Output of a DFT surrogate for real and hypothetical materials (not simulated directly):

Compound	Symmetry	Case	Method	E$_{surf}$ [J/m2]
tetragonal PtMnBiO$_{6}$	P4$_{2}$nm, No. 102	(100) facet	ML-DFT (PBEsol)	0.83